Machine-learning estimates, not calculations

Within surrogate HSE06, an extra, interstitial Fe atom next to an extra, interstitial O atom in silicon is found to have a binding energy, neutral complex from neutral partners of 0.43 eV. Within ML-estimated HSE06, Cl migration by the vacancy mechanism in Al2O3 [R-3c] (corundum, on O's site, paired with a vacancy of O, charge -1) is found to have a migration barrier of 5.39 eV. Within estimated HSE06, tellurium on the arsenic site beside silicon replacing a gallium atom in zinc-blende GaAs (remark: shallow levels aren't counted) is found to have a charge transition level (+2/0) below the conduction band minimum of 0.13 eV. Within ML-HSE06, a nearest-neighbor pair of P replacing an O atom and Al in place of one Hf atom in HfO2 [Pca21] (remark: shallow levels aren't counted) is found to have a +2/0 charge-state transition energy above the VBM of 2.95 eV. One Na atom in an interstitial position immediately neighbouring the Sr-on-Y substitution in bixbyite Y2O3 was studied in ML-HSE06 (remark: shallow levels aren't counted), where its +1/0 thermodynamic level (from VBM) equals 0.34 eV. Within ML-predicted HSE06, a nearest-neighbor pair of a phosphorus atom occupying a silicon site and gallium replacing an oxygen atom in alpha-quartz SiO2 [P3221] is found to have a binding energy (positive if they attract) (Fermi level at mid-gap) of 2.44 eV. Al on C's site next to P on C's site in 4H-SiC was studied in ML-estimated HSE06, where its neutral-state association energy equals 2.15 eV. Na on Ge's site next to a vacancy of Ge in rutile GeO2 [P42/mnm] was studied in estimated HSE06, where its stabilization energy of the pair in Na_Ge(-3) + v_Ge(-3) → Na_Ge–v_Ge(-6) equals -1.44 eV. The V_N-Ni_i complex in cubic BN was studied in estimated HSE06 (remark: shallow levels aren't counted), where its +1/0 charge-state transition energy above the VBM equals 3.4 eV. Within ML-HSE06, Fe interstitial with charge +2 in monoclinic ZrO2 is found to have a kinetic barrier to long-range diffusion of 3.12 eV. Within estimated HSE06, a complex of a single K atom replacing Ga and a single Ge atom replacing Ga at nearest-neighbour separation in β-Ga2O3 is found to have a binding energy (positive if they attract) (Ge_Ga(+1) + K_Ga(-1) → Ge_Ga–K_Ga(0)) of 0.67 eV. Fe_i in charge state +2 in YOF [R-3m] (rhombohedral) was studied in surrogate HSE06, where its hopping barrier for long-range diffusion equals 2.06 eV. The Be_Ga-Cu_i pair in wurtzite GaN was studied in ML-predicted HSE06, where its equilibrium binding energy at mid-gap equals 1.38 eV. Within ML-HSE06, Ge-site Sb with an adjacent Ge vacancy [-2] in germanium is found to have a migration barrier of 0.87 eV. Within surrogate HSE06, a nearest-neighbor pair of a C atom at an interstitial site and Zr replacing an Al atom in wurtzite AlN [P63mc] is found to have an association energy for Zr_Al(+1) + C_i(-2) → Zr_Al–C_i(-1) of 2.47 eV. Within ML-estimated HSE06, one C atom in place of a host O atom next to the Mo_Sn substitutional defect in litharge-type SnO is found to have a binding energy (positive if they attract) (C_O(0) + Mo_Sn(+2) → C_O–Mo_Sn(+2)) of 0.6 eV.